Estimated by a model fitted to DFT

Compound	Symmetry	Case	Functional	Remark	Result
monoclinic HfO2	-	complex of substitutional Be on the Hf sublattice and C at an O site	estimated HSE06	shallow levels aren't counted	energy of the 0/-4 transition above the valence band top 4 eV
wurtzite GaN	-	Fe_Ga-La_Ga complex	ML-predicted HSE06	shallow levels aren't counted	ε(0/-1) referenced to the valence band edge 2.7 eV
alpha-quartz SiO2	P3221	nearest-neighbor pair of a potassium interstitial and arsenic in place of one silicon atom	surrogate HSE06	shallow levels aren't counted	+2/+1 charge-state transition energy above the VBM 2.9 eV
HfZrO4	Pc	Al_Hf-W_Hf complex, an ordered alloy	ML-estimated HSE06	shallow levels aren't counted	transition level above valence band (+3/+2) 0.27 eV
wurtzite AlN	-	Cl on N's site next to Zr on Al's site	ML-estimated HSE06	shallow levels aren't counted	0/-1 thermodynamic level (from VBM) 5.32 eV